Output of a DFT surrogate.

1. CaRuO5 (P1), Mg_Ru: ML-r²SCAN with HSE06 band edges (remark: further charges may be stable) (0/1−) CTL above the VBM 1.55 eV
2. NbPt3Zn2 (P4/mbm): ML-r2SCAN Drude plasma frequency 5.68 eV
3. In7AlP8 (F-43m), interstitial P, in the growth that favours it most: ML-r²SCAN+rVV10 with HSE06 band edges (remark: further charges may be stable) defect formation energy with E_F halfway between the VBM and CBM 2.57 eV
4. HfTiCu2Si4 (Pmmn): ML-r2SCAN Drude plasma frequency 3.69 eV
5. Ba2Al3Bi2 (C2/m): ML-r²SCAN+rVV10 Drude plasma frequency 2.98 eV
6. La3BiO6 (P2/c), (210) facet: ML-r2SCAN ionization potential 4.67 eV
7. K7Sn7P2S33 (Pmn21): ML-HSE06 predicted energy gap 2.16 eV
8. Sr2La2Al5Cd3Pt14 (P1): ML-r2SCAN predicted energy gap 0.00 eV